# Predictions of a model fitted to DFT for known or invented materials (not simulated directly)

When the BiScO₃/NaSb₀.₇₅Ta₀.₂₅O₃ interface, pseudomorphic on SrTiO₃(001) is calculated with an ML model of a dielectric-dependent hybrid + spin-orbit coupling (remark: this method failed a lab check), the E_v(BiScO₃) - E_v(NaTa₀.₂₅Sb₀.₇₅O₃) is 1.57 eV.
We ran ML-r2SCAN+rVV10 on amorphous Ge₂₃Te₁₇Se₆₀ (at.%) (remark: a learned potential made the glass) and found that its E_form is -0.11 eV per atom.
We ran ML-DFT (r2SCAN) on Ce₃Y (No. 166) and found that its bulk modulus B_0 is 34.9 GPa.
We ran ML-r2SCAN+rVV10 with HSE06 band edges on orthorhombic NiSi(001)/cubic InP(110) (remark: this method failed a lab check) and found that its electron Schottky barrier is 0.44 eV.
We ran ML-hybrid DFT (HSE06) on the (001) face of LaPO₄ (No. 88) (from the bulk band edges) and found that its IP is 8.32 eV.
When the (110) face of Cs₆S (No. 139) is calculated with ML-DFT (r2SCAN), the surface energy σ is 0.06 J m-2.
We ran ML-DFT (r2SCAN) on the ErPt₂–BeTe(110) interface and found that its interface energy is 0.32 J m-2.
When CoZn13 on Si(110) is calculated with ML-DFT (r2SCAN), the interface energy is 0.88 J m-2.
When LaGaO3/NaTaS3 on NdGaO3(001) is calculated with an ML model of a dielectric-dependent hybrid + spin-orbit coupling (remark: this method failed a lab check), the E_v(LaGaO₃) - E_v(NaTaS₃) is -0.07 eV.
When DyCuNb₂O₈ (No. 2) is calculated with ML-DFT (r2SCAN), the effective mass (holes) is 2.72 m0.
When amorphous Si₀.₇₁Al₀.₂₉O₀.₉₃N₀.₆₂ is calculated with an ML model of a learned potential, the mass density ρ_m is 2.73 g cm⁻³.
We ran ML-HSE06 on a learned potential's paths on vacancy-mediated oxygen self-diffusion in NbV₃O₈ (No. 38) (ion charge: -2, path: the easiest) and found that its migration barrier is 0.63 eV.
We ran ML-DFT (r2SCAN) on Au and Ti on each other's sites in Ba₃LiTi₆Mo₃Au₂ (No. 160) (charge: 0) and found that its formation energy of a pair of neighbouring anti-site defects is 0.76 eV.
We ran ML-r2SCAN, over all directions on Mg₃S₄ (No. 164) and found that its m_e* is 0.52 m0.
When the (100) face of BaZnAlTaO₆ (No. 129) is calculated with ML-DFT (r2SCAN), the surface energy σ is 1.17 J m-2.
We ran ML-r2SCAN+rVV10 on the Ca₂CuO₂Br₂ homobilayer (remark: this method failed a lab check) and found that its W_sep is 0.274 J m-2.